- Sc2As7Al12 (#174): ML-DFT-r2SCAN formation energy per atom -0.4 eV atom⁻¹
- TcRuAl3 (#107): ML-DFT-r2SCAN formation energy per atom -0.6 eV atom⁻¹